Learned estimates of DFT results for materials that may not exist (not simulated directly)

ML-HSE06 hybrid DFT run on MgBeS2 (space group I-42d, #122), (110) surface plane, from the bulk band edges finished: ionization energy = 6.97 eV